Predictions of a model fitted to DFT (not first-principles results):

formula, symmetry, system, method, E_form [eV]
HfO2, C2/m, "neutral O vacancy, O-rich", ML-DFT-r2SCAN, 6.65